Machine-learning estimates for possibly hypothetical materials (not first-principles results).

We ran ML-r2SCAN+rVV10 on In5As4P (P6222) and found that its formation energy is -0.28 eV per atom.
When TiN (001) on Nb2O5 (100) (B-type pentoxide structure) is calculated with ML-r2SCAN+rVV10 with HSE06 band edges, the electron barrier is 0.38 eV.
We ran ML-r2SCAN+rVV10 with HSE06 band edges on TiAl (101) on MgTiO3 (10−14) (ilmenite structure) and found that its electron barrier is 0.79 eV.
We ran ML-HSE06 on tetragonal Al3CdCu3Hg4S11 (I-4, tetragonal) and found that its estimated band gap is 1.52 eV.
When the rhombohedral ZrB2PbS5O(10-11) surface (R3m, rhombohedral) is calculated with ML-r²SCAN, the ionization energy is 5.82 eV.
We ran ML-r²SCAN on largely disordered Ta3Sr on amorphous Al2O3 (remark: a learned potential made the glass; this method failed a lab check) and found that its effective work function is 3.26 eV.
When a CsF (100)/FeF2 (101) stack is calculated with ML-r2SCAN+rVV10 with HSE06 band edges, the valence offset (film less substrate) is -3.39 eV.
We ran ML-r²SCAN on B22Ga11P28W39 glass (remark: a learned potential made the glass) and found that its formation energy is 0.05 eV/atom.
When monoclinic LaSb3O9 (P2_1/m, monoclinic) is calculated with ML-r²SCAN (remark: without LO-TO splitting), the highest zone-center phonon is 819 cm⁻¹.
When orthorhombic LiB2C5N (Imm2, orthorhombic) is calculated with ML-r²SCAN, the estimated band gap is 0.64 eV.
When monoclinic ZnMnO3 (C2/c, monoclinic) is calculated with ML-r2SCAN+U, the electron effective mass is 2.14 electron masses.
When a SrF2 (110)/BiO2 (111) stack is calculated with ML-r2SCAN+rVV10 with HSE06 band edges, the valence offset (film less substrate) is -1.67 eV.